Predictions of a model fitted to DFT for real and hypothetical materials.

According to ML-r²SCAN, a neutral Mn vacancy defect (VMn) in Pd2MnGa (No. 225) (Mn-rich growth conditions) has an energy of formation of 1.1 eV. According to ML-r²SCAN, a neutral Sb vacancy in FePdSb (I-4m2) (Sb-rich) has an energy of formation of 1.8 eV. According to ML-r²SCAN, a neutral Ru vacancy defect (VRu) in Ru3H (No. 164) (Ru-rich growth conditions) has an energy of formation of 2.2 eV. According to ML-r²SCAN, a neutral K vacancy defect (VK) in KCe(NH2)4 (No. 15) (K-rich growth conditions) has an energy of formation of 1.8 eV. According to ML-r2SCAN+rVV10, a neutral S vacancy defect (VS) in BaGdAgS3 (No. 63) (S-rich growth conditions) has an energy of formation of 2.9 eV. According to ML-r²SCAN, a neutral Zr vacancy defect (VZr) in Zr2RhSi6 (No. 55) (Zr-rich growth conditions) has an energy of formation of 3.4 eV. According to ML-r²SCAN, a neutral Gd vacancy defect (VGd) in Na4Gd5As2Pt2O16 (No. 12) (Gd-rich growth conditions) has an energy of formation of 9.2 eV. At the ML-r²SCAN level, a neutral F vacancy defect (VF) in Rb2LiGaF6 (No. 225) (F-rich growth conditions) shows an energy of formation of 6.0 eV. According to ML-r²SCAN, a neutral Rh vacancy defect (VRh) in BaRhSn (No. 198) (Rh-rich growth conditions) has an energy of formation of 0.8 eV. According to ML-r²SCAN, a neutral Ru vacancy defect (VRu) in RuGa2PdAl4 (No. 166) (Ru-rich growth conditions) has an energy of formation of 2.6 eV. According to ML-r²SCAN, a neutral N vacancy defect (VN) in FeCr3N2 (No. 129) (N-rich growth conditions) has an energy of formation of 1.7 eV. At the ML-r²SCAN level, a neutral Ni vacancy in Hf5Mn4FeSi8Ni4 (P3m1) (Ni-rich) shows an energy of formation of 1.4 eV. At the ML-r2SCAN+rVV10 level, a neutral Na vacancy defect (VNa) in KNaAgSb (No. 11) (Na-rich growth conditions) shows an energy of formation of 1.7 eV. At the ML-r²SCAN level, a neutral O vacancy defect (VO) in CaCuHf4O10 (No. 130) (O-rich growth conditions) shows an energy of formation of 3.9 eV. At the ML-r²SCAN level, a neutral Ga vacancy defect (VGa) in AgGa5Sn (No. 160) (Ga-rich growth conditions) shows an energy of formation of 0.1 eV. At the ML-r²SCAN level, a neutral Ni vacancy defect (VNi) in NiPtAl (No. 62) (Ni-rich growth conditions) shows an energy of formation of 0.9 eV. According to ML-r2SCAN+rVV10, a neutral S vacancy defect (VS) in SbInS3 (No. 14) (S-rich growth conditions) has an energy of formation of 1.6 eV. According to ML-r²SCAN, a neutral Ag vacancy defect (VAg) in Al3Zr2Ag9 (No. 71) (Ag-rich growth conditions) has an energy of formation of 0.8 eV. At the ML-r²SCAN level, a neutral C vacancy defect (VC) in Pt2Al4C5 (No. 166) (C-rich growth conditions) shows an energy of formation of -0.1 eV. At the ML-r2SCAN+rVV10 level, a neutral S vacancy in Rb2PbS2 (P21/c) (S-rich) shows an energy of formation of 2.6 eV. At the ML-r2SCAN+U level, a neutral O vacancy defect (VO) in calcium dialuminate (No. 15) (O-rich growth conditions) shows an energy of formation of 6.5 eV. According to ML-r²SCAN, a neutral Te vacancy defect (VTe) in Sr20Te14AsP3 (No. 5) (Te-rich growth conditions) has an energy of formation of 4.5 eV. According to ML-r2SCAN+rVV10, a neutral S vacancy defect (VS) in ordered Mg0.8Zn0.2S (No. 10) (S-rich growth conditions) has an energy of formation of 4.1 eV. At the ML-r²SCAN level, a neutral Sr vacancy in Sr2CaLa2 (P4/mbm) (Sr-rich) shows an energy of formation of 1.2 eV. At the ML-r²SCAN level, a neutral Rh vacancy defect (VRh) in Rh2Ag11 (No. 217) (Rh-rich growth conditions) shows an energy of formation of 0.4 eV. According to ML-HSE06, a neutral O vacancy defect (VO) in wadeite-type Rb2ZrSi3O9 (O-rich growth conditions) has an energy of formation of 5.8 eV. At the ML-r²SCAN level, a neutral V vacancy in VMn3Co8Si4 (Pm-3m) (V-rich) shows an energy of formation of 2.1 eV. According to ML-r2SCAN+rVV10, a neutral In vacancy in In2S5 (P21/c) (In-rich) has an energy of formation of 3.1 eV. At the ML-r²SCAN level, a neutral S vacancy defect (VS) in La6Sn3SeS2 (No. 12) (S-rich growth conditions) shows an energy of formation of 5.3 eV. According to ML-r²SCAN, a neutral P vacancy in Au5InP (P4/mmm) (P-rich) has an energy of formation of 0.2 eV. At the ML-r²SCAN level, a neutral N vacancy defect (VN) in CrY3N2 (No. 194) (N-rich growth conditions) shows an energy of formation of 3.9 eV. According to ML-r2SCAN+rVV10, a neutral Ni vacancy in NbFeNiAs (P21) (Ni-rich) has an energy of formation of 0.9 eV.